A fitted model's guesses for known or invented materials.

amorphous Mo67B19P14 | ML-r2SCAN (remark: a learned potential made the glass; the modulus is about 15% above a fully relaxed glass's) | E: 217 GPa
Zr6C2N (P4_2/mnm, #136), neutral nitrogen vacancy, nitrogen-rich environment | ML-r2SCAN | defect formation enthalpy ΔH_f: 4.33 eV
junction between β-Al0.25In0.25Ga1.5O3 and β-(Al0.375Ga0.625)2O3, (010) orientation, at the in-plane lattice constant of β-Al1.25Ga0.75O3 | an ML model of a dielectric-dependent hybrid + SOC (remark: this method failed a lab check) | conduction band offset of the second layer with respect to the first layer: 0.91 eV
NiPO3 (P1) | ML-r2SCAN+U (remark: without LO-TO splitting) | top zone-centre optical mode: 1146 cm-1
amorphous Nb67Si19La14 oxide | ML-r2SCAN with HSE06's shift (remark: a learned potential made the glass; this method failed a lab check) | predicted Tauc gap: 4.35 eV
(115)-oriented VCu2Ni surface (P4/mmm, #123) | ML-RPBE | E_ad of N using RPBE: -1.21 eV
monolayer MoSSe (S side down) on RhTe2 | ML-r2SCAN+rVV10 | ideal work of separation (unrelaxed): 0.32 J/m²
V2Cr2C3 (C2/m) | ML-r2SCAN | Drude plasma energy ħΩ_p: 2.55 eV
gallium (001) [Cmce] on zinc metatitanate (0001) [R-3] | ML-r2SCAN+rVV10 with HSE06 band edges (remark: this method failed a lab check) | electron injection barrier: 1.25 eV
SrCa7Be3Ga4 (Im-3m, #229) | ML-PBEsol | predicted electronic band gap: 0.00 eV
nickel monoaluminide (110) deposited on niobium carbide (001) (rock salt structure) | ML-r2SCAN+rVV10 (remark: this method failed a lab check) | interface separation energy: 2.18 J/m²
CuSe2 on 3C-SiC(110) | ML-r2SCAN | interfacial energy: 1.50 J/m²